Machine-learning estimates, not calculations

We ran surrogate HSE06 on Re migration by the vacancy mechanism in SiC (P63mc) (4H, on Si's site, paired with a vacancy of Si, charge +2) and found that its diffusion barrier is 5.61 eV.